Approximate values: calculated results with some random noise added.

For reference, the approximate HSE06 energy at the N site in bulk GaN relative to the main interface site for the Al₀.₂₅Ga₀.₇₅N/GaN(0001) heterostructure with an interfacial N atom replaced by P (2.85×10¹⁴ cm⁻²) is about 0.0 eV.
The value we adopt for the approximate r2SCAN (1+/0) charge transition level above the VBM of Ga on As's site next to S on As's site in zinc-blende GaAs (F-43m) is 0.00 eV.
Our approximate HSE06 estimate of the (1−/2−) charge transition level below the CBM for Al on Si's site next to La on Hf's site in HfSiO4 (I41/amd) (remark: Al_Si–La_Hf can rearrange into a lower defect) is about 6.59 eV.
For B substituting for Al or In at the In₀.₅Al₀.₅As/InP(001) interface (0.72×10¹⁴ cm⁻²), the ΔE_seg (In₀.₅Al₀.₅As bulk → interface) expected from approximate r2SCAN is about -0.38 eV.
Next is gold containing dissolved zinc at 450 kelvin, where approximate r2SCAN puts the free energy of grain boundary segregation at about -0.11 eV.
